Task: estimate the ML-r2SCAN result for Ce9Ta3Mo4C4N4 (space group No. 148).
Answer: E_f -0.7 eV atom⁻¹

Task: estimate the ML-r²SCAN+rVV10 result for LiSn2Se3 (space group No. 71).
Answer: E_f -0.7 eV atom⁻¹

Q: What does ML-r2SCAN give for Cu3GeSe2S2 (space group No. 5)?
A: The E_f is -0.3 eV atom⁻¹.

Q: What does ML-r2SCAN give for V2SnP7O20 (space group No. 12)?
A: The E_f is -2.3 eV atom⁻¹.

Q: What does ML-r2SCAN give for Mg2ZnIO6 (space group No. 146)?
A: The E_f is -1.6 eV atom⁻¹.

Q: What does ML-r2SCAN give for CeTi3C4 (space group No. 1)?
A: The E_f is -0.7 eV atom⁻¹.

Task: estimate the ML-r²SCAN+U result for NiMo2O7 (space group No. 60).
Answer: E_f -1.8 eV atom⁻¹

Task: estimate the ML-r²SCAN+rVV10 result for Ac2GeBr2 (space group P-421m).
Answer: E_f -1.7 eV atom⁻¹